Output of a DFT surrogate for real and hypothetical materials (not calculations).

Calculations on the interface of Al₀.₃₁₂₅Ga₀.₆₈₇₅Sb with In₀.₆₂₅Al₀.₂₅Ga₀.₁₂₅As₀.₅₆₂₅Sb₀.₄₃₇₅, strained to In₀.₆₈₇₅Al₀.₃₁₂₅Sb (110) with ML-HSE06+SOC (remark: this method failed a lab check) yield a VBM of Al₀.₃₁₂₅Ga₀.₆₈₇₅Sb relative to In₀.₆₂₅Al₀.₂₅Ga₀.₁₂₅As₀.₅₆₂₅Sb₀.₄₃₇₅ of 0.21 eV.